Surrogate-model predictions

Compound & Theory & Remark & Result \\
\hline
Pb(001)/Ti-ended orthorhombic perovskite-structured CaTiO3(010) interface & estimated r²SCAN+rVV10 & this method failed a lab check: a work of adhesion's change between two substrates & interfacial cleavage energy 0.45 J/m² \\
emplectite BiCuS2(001) covered by Heusler Co2FeGa(100) & estimated r²SCAN+rVV10 & this method failed a lab check: work of separation & work of separation (WoS) 1.94 J/m² \\
kagome CoSn(10-10) covered by rock-salt TbTe(100) & estimated r²SCAN+rVV10 & - & work of separation (WoS) 1.72 J/m² \\
tetragonal AlInAs2(001) [zincblende (100)] covered by NaTl-type LiGa(110) & estimated r²SCAN+rVV10 & this method failed a lab check: work of separation & work of separation (WoS) 1.19 J/m² \\
orthorhombic Ni3B(010) covered by cubic NdB6(111) & estimated r²SCAN+rVV10 & - & work of separation (WoS) 3.58 J/m² \\
C2/m Pt3Si(10-1) on I4/mmm Sm2O2Te(103) & estimated r²SCAN+rVV10 & this method failed a lab check: work of separation & work of separation (WoS) 1.53 J/m² \\
rhombohedral LaCuO2(01-12) covered by cubic HfN(100) & estimated r²SCAN+rVV10 & this method failed a lab check: work of separation & work of separation (WoS) 1.49 J/m² \\
C15 ScNi2(100) covered by monoclinic Nb2Se3(10-1) & estimated r²SCAN+rVV10 & - & work of separation (WoS) 1.88 J/m² \\
AlB2-type YSi2(11-20) covered by orthorhombic Ru2Si(100) & estimated r²SCAN+rVV10 & - & work of separation (WoS) 4.78 J/m² \\
trigonal GaAsO4(01-12) covered by tetragonal Sr4As2O(001) & estimated r²SCAN+rVV10 & - & work of separation (WoS) 1.51 J/m² \\
rhombohedral InSe(0001) covered by trigonal SrMg2N2(0001) & estimated r²SCAN+rVV10 & - & work of separation (WoS) 0.44 J/m² \\
TiO2(110) [P42/mnm] covered by hexagonal Ru(10-10) & estimated r²SCAN+rVV10 & this method failed a lab check: work of separation & work of separation (WoS) 1.44 J/m² \\
I-4 Zr3Te(101) on P-1 Nb2Se9(010) & estimated r²SCAN+rVV10 & this method failed a lab check: work of separation & work of separation (WoS) 3.09 J/m² \\
cubic ZrIr3(100) covered by cubic ErSb(100) & estimated r²SCAN+rVV10 & - & work of separation (WoS) 3.22 J/m² \\
fcc Al(100) covered by C15 ZrW2(110) & estimated r²SCAN+rVV10 & - & work of separation (WoS) 4.33 J/m² \\
hexagonal Zn(0001) covered by cubic Fe(100) & estimated r²SCAN+rVV10 & - & work of separation (WoS) 3.37 J/m² \\
Fm-3m TiC(100) on Fd-3m HfW2(110) & estimated r²SCAN+rVV10 & - & work of separation (WoS) 3.91 J/m² \\
Cu(001)/tugarinovite-structured MoO2(100) interface & estimated r²SCAN+rVV10 & this method has passed no lab check, and failed one on pairs that react & interfacial cleavage energy 1.59 J/m² \\
Ta(110)/Si3N4(10−10) (α-silicon nitride type) interface & estimated r²SCAN+rVV10 & this method failed its lab check & interfacial cleavage energy 3.42 J/m² \\
monoclinic TiO(20-1) covered by cubic TiRu(100) & estimated r²SCAN+rVV10 & - & work of separation (WoS) 5.04 J/m² \\
ZrSi2-type HfGe2(021) covered by orthorhombic CaAg(010) & estimated r²SCAN+rVV10 & - & work of separation (WoS) 1.67 J/m² \\
tetragonal Sn(101) covered by fcc Pb(110) & estimated r²SCAN+rVV10 & - & work of separation (WoS) 0.97 J/m² \\
cubic SnTe(110) covered by trigonal Ti2O(10-10) & estimated r²SCAN+rVV10 & this method failed a lab check: work of separation & work of separation (WoS) 2.5 J/m² \\
hexagonal TaB2(10-12) covered by hexagonal Tb(0001) & estimated r²SCAN+rVV10 & - & work of separation (WoS) 4.26 J/m² \\